Estimated by a model fitted to DFT

{"compound": "Ag3Sn(100) (Pmmn)/CsCl(110) (Pm-3m) stack", "method": "surrogate r2SCAN+rVV10", "remark": "this method failed a lab check: work of separation", "W_sep [J/m^2]": 0.4}